A fitted model's guesses (not first-principles results)

We ran ML-HSE06 on K₂Na₃V₃O₁₀ (potassium sodium vanadium oxide) in C2/c and found that its below-gap reflectance is 0.0626.